monolayer Bi2Te3 on Pd(100); ML-r²SCAN+rVV10; Wad (unrelaxed) 2.42 J/m²
Pd(110)/Bi2Se3 monolayer contact; ML-r²SCAN+rVV10; Wad (unrelaxed) 2.29 J/m²
NbS2/ZrS2 monolayer contact; ML-r²SCAN+rVV10; Wad (unrelaxed) 0.26 J/m²
Rh(111)/phosphorene monolayer contact; ML-r²SCAN+rVV10; Wad (unrelaxed) 3.84 J/m²
Co(10-10)/arsenene monolayer contact; ML-r²SCAN+rVV10; Wad (unrelaxed) 2.03 J/m²
monolayer h-BN on Ca2N; ML-r²SCAN+rVV10; Wad (unrelaxed) 0.42 J/m²
1T-TaSe2/GaS monolayer contact; ML-r²SCAN+rVV10; Wad (unrelaxed) 0.26 J/m²
NiTe2/BiOBr monolayer contact; ML-r²SCAN+rVV10; Wad (unrelaxed) 0.24 J/m²
RuO2(110)/PdS2 monolayer contact; ML-r²SCAN+rVV10; Wad (unrelaxed) 0.50 J/m²
VS2/MoTe2 monolayer contact; ML-r²SCAN+rVV10; Wad (unrelaxed) 0.35 J/m²
Bi(01-12)/Bi2Te3 monolayer contact; ML-r²SCAN+rVV10; Wad (unrelaxed) 0.35 J/m²
Ir(100)/WSSe monolayer (Se side down) contact; ML-r²SCAN+rVV10; Wad (unrelaxed) 1.41 J/m²
Bi(0001)/HfS2 monolayer contact; ML-r²SCAN+rVV10; Wad (unrelaxed) 0.29 J/m²
monolayer MoTe2 on NiTe2; ML-r²SCAN+rVV10; Wad (unrelaxed) 0.31 J/m²
AuIn2(111)/BiOBr monolayer contact; ML-r²SCAN+rVV10; Wad (unrelaxed) 0.28 J/m²
monolayer Bi2Te3 on Ru(0001); ML-r²SCAN+rVV10; Wad (unrelaxed) 1.90 J/m²
Os(0001)/arsenene monolayer contact; ML-r²SCAN+rVV10; Wad (unrelaxed) 1.97 J/m²
monolayer PdS2 on Mg(10-10); ML-r²SCAN+rVV10; Wad (unrelaxed) 1.87 J/m²
AuAl2(111)/PdS2 monolayer contact; ML-r²SCAN+rVV10; Wad (unrelaxed) 1.42 J/m²
NbSe2/PtSe2 monolayer contact; ML-r²SCAN+rVV10; Wad (unrelaxed) 0.31 J/m²
Cd(0001)/SnS2 monolayer contact; ML-r²SCAN+rVV10; Wad (unrelaxed) 0.55 J/m²
graphite/SnS monolayer contact; ML-r²SCAN+rVV10; Wad (unrelaxed) 0.31 J/m²
TaS2/α-In2Se3 monolayer (tetrahedral In down) contact; ML-r²SCAN+rVV10; Wad (unrelaxed) 0.25 J/m²
Pd(111)/Bi2Te3 monolayer contact; ML-r²SCAN+rVV10; Wad (unrelaxed) 1.86 J/m²